These calculated values have been blurred a little, so none is exact

approximate HSE06 run on monoclinic HfO2 (P21/c), S on O's site next to Y on Hf's site (remark: S_O–Y_Hf(+7) may not be converged; the host may rearrange around S_O–Y_Hf(+5); S_O–Y_Hf(+5) may not be converged; a level of S_O–Y_Hf may be missing) finished: transition level ε(+7/+5) measured from the VBM = 0.37 eV
approximate HSE06 run on HfZrO4 (Pc), C_{O}, alloy with ordered site occupancy (remark: the host may rearrange around C_O(+4)) finished: transition level ε(+4/+3) measured from the VBM = 3.07 eV
approximate HSE06 run on alpha-quartz SiO2, V_{O}–V_{O} (remark: v_O–v_O(+2) may not be converged) finished: transition level ε(+2/0) measured from the VBM = 2.64 eV
approximate HSE06 run on CuAu-I ordered InGaAs2 (P-4m2), Zn on Ga's site next to a vacancy of Ga, an ordered alloy (remark: Zn_Ga–v_Ga(-2) is lower with its parts further apart; the host may rearrange around Zn_Ga–v_Ga(-2); Zn_Ga–v_Ga can rearrange into a lower defect; at or just beyond a band edge in HSE06) finished: transition level ε(-2/-3) measured from the VBM = 0.95 eV
approximate HSE06 run on beta-Ga2O3, Ge_{Ga}–Ti_{Ga} finished: transition level ε(+2/+1) measured from the VBM = 3.18 eV
approximate HSE06 run on 4H-SiC, V_{C}–H_{i} finished: transition level ε(0/-1) measured from the VBM = 3 eV
approximate HSE06 run on zinc-blende GaAs (F-43m), C on As's site next to Ga on As's site finished: transition level ε(0/-1) measured from the VBM = 0.73 eV
approximate HSE06 run on wurtzite GaN (P63mc), Ca_{Ga}–Mn_{Ga} finished: transition level ε(-1/-2) measured from the VBM = 2.51 eV